ML-r2SCAN+rVV10 gives Tl5AsSe (space group P21/m) a resistivity × MFP along the best axis of 56 ×10⁻¹⁶ Ω m².

ML-r2SCAN+U gives Ru2FeIrO8 (space group Cmmm) a resistivity × MFP along the best axis of 30 ×10⁻¹⁶ Ω m².

ML-r²SCAN predicts that Sc₉MnIr₆Pt₅ (space group P4₂/m) has a resistivity × MFP along the best axis of 14 ×10⁻¹⁶ Ω m².

ML-r²SCAN predicts that AgZr₃Ir₄ (space group Pmmm) has a resistivity × MFP along the best axis of 9 ×10⁻¹⁶ Ω m².